According to ML-DFT-HSE06, O₈Si₃Zr (11̄1) (P1̄, no. 2) (from the bulk band edges) has an ionization energy of 9.10 eV.